{"formula": "Y0.38Al0.09Si0.53 glass", "xc": "ML-DFT (r2SCAN)", "remark": "a learned potential made the glass", "average CN": 10}
{"formula": "rhombohedral BTeF", "sg": "R3m", "xc": "ML-r2SCAN+rVV10 and r2SCAN", "largest shear component of the piezoelectric strain tensor [pC/N]": 21}
{"formula": "tetragonal BaAlIn2", "sg": "P4/mmm", "xc": "ML-DFT (r2SCAN)", "⟨ε_2^inter⟩ (800–2500 nm)": 40}
{"formula": "Y2MnInNi", "sg": "P4/mmm", "xc": "ML-DFT (r2SCAN)", "width of the magnon spectrum [meV]": 158}
{"formula": "orthorhombic Sr3YTe4", "sg": "Cmmm", "xc": "ML-r2SCAN+rVV10", "single-crystal elastic constant C13 [GPa]": 32}
{"formula": "monoclinic NiPdS2Cl2", "sg": "P2/m", "xc": "ML-r2SCAN+rVV10", "energy gain of the FM state over the most stable alternative spin configuration [meV per magnetic atom]": -12}
{"formula": "tetragonal Al2CTe", "sg": "I-42d", "case": "nickel in an interstitial position (Ni_i)", "xc": "ML-r2SCAN, against HSE06's band edges", "deepest defect level measured from the nearest band edge [eV]": 0.45}
{"formula": "hexagonal Sr3Hf6Sn5Ge", "sg": "P-62m", "xc": "ML-DFT (r2SCAN)", "VLT (10 nm film) [%]": 27}
{"formula": "monoclinic ZnP2F8", "sg": "C2", "xc": "ML-r2SCAN+rVV10 and r2SCAN", "centre of the most intense infrared absorption band [1/cm]": 713}
{"formula": "GdBiO3", "sg": "R3c", "xc": "ML-DFT (r2SCAN)", "h⁺ polaron binding energy [meV]": 272}
{"formula": "hexagonal SrNi5", "sg": "P6/mmm", "xc": "ML-DFT (r2SCAN)", "single-crystal elastic constant C12 [GPa]": 88}
{"formula": "rhombohedral RhTe6Cl3", "sg": "R-3c", "xc": "ML-r2SCAN with spin–orbit coupling", "spin splitting Δ_CB [meV]": 0}
{"formula": "trigonal ZnGa3Al2Pt6", "sg": "P31m", "xc": "ML-DFT (r2SCAN)", "mass per unit volume [g/cm3]": 13}
{"formula": "Ba2Fe4SbP3", "sg": "Amm2", "xc": "ML-DFT (r2SCAN)", "universal anisotropy index A^U": 0.5}
{"formula": "monoclinic PdSe2O5", "sg": "C2/c", "case": "at 300 K", "xc": "ML-r2SCAN+rVV10", "four-phonon percentage of the total scattering rate of heat-carrying phonons": 10}
{"formula": "orthorhombic Na2GaSbSe5", "sg": "Cmc21", "xc": "ML-r2SCAN+rVV10", "energy spacing of the two uppermost valence bands [eV]": 0.01}
{"formula": "tetragonal PbIrGe3", "sg": "I4mm", "xc": "ML-DFT (r2SCAN)", "single-crystal elastic constant C33 [GPa]": 166}
{"formula": "trigonal K14Cd2O9", "sg": "P-3", "xc": "ML-DFT (r2SCAN)", "zero-point energy [meV per atom]": 34}
{"formula": "PrRu4P12", "sg": "Im-3", "xc": "ML-DFT (r2SCAN)", "remark": "4f levels left out", "bandgap calculated with spin–orbit coupling (SOC) [eV]": 0.0}
{"formula": "rhombohedral KGdSe2", "sg": "R-3m", "case": "at 300 K", "xc": "ML-r2SCAN+rVV10", "specific-heat-weighted anharmonic phonon linewidth in percent of frequency": 1.1}
{"formula": "triclinic Li2Fe3F8", "sg": "P-1", "xc": "ML-hybrid DFT (HSE06)", "mass per unit volume [g/cm3]": 3.5}
{"formula": "Tb7Np2Si15Ni14Ru3", "sg": "I4/mmm", "xc": "ML-DFT (r2SCAN)", "volume [A^3/atom]": 15}
{"formula": "trigonal La8Zn2In5Rh3", "sg": "P-3", "xc": "ML-DFT (r2SCAN)", "wavelength of the reflectance dip [nm]": 486}
{"formula": "orthorhombic H2Sc3N6", "sg": "Pmma", "xc": "ML-DFT (r2SCAN)", "highest plasma frequency ω_p in any direction [eV]": 3.8}